Surrogate-model predictions

tetragonal SrGa4 (103)/CsCl-type ThTe (100) interface
functional: ML-r2SCAN+rVV10
ideal work of separation (W_sep): 2.37 J/m^2

Co(0001) on Si-ended Mo3Si(110) (A15 structure)
functional: ML-r2SCAN+rVV10
remark: this method has passed no lab check, and failed one on pairs that react
separation work: 3.93 J/m^2

WC-type ZrTe (10-10)/monoclinic InGa3N4 (010) [wurtzite (11-20)] interface
functional: ML-r2SCAN+rVV10
remark: this method failed a lab check: work of separation
ideal work of separation (W_sep): 0.9 J/m^2

L12 ThRh3 (110)/hexagonal MoSe2 (0001) interface
functional: ML-r2SCAN+rVV10
remark: this method failed a lab check: work of separation
ideal work of separation (W_sep): 1.62 J/m^2